- tetragonal MgSb2O6(001)/tetragonal CuGaSe2(101): ML-r²SCAN+rVV10 with HSE06 band edges band offset VBM(MgSb2O6) − VBM(CuGaSe2) -2.24 eV
- CsSbO3 (Cmce): ML-r2SCAN r2SCAN-calculated ε_inf 3.06